Task: estimate the ML-DFT-r2SCAN result for amorphous Si70Ta19O11 oxynitride with 11% N (remark: a learned potential made the glass).
Answer: static dielectric constant ε0 6.08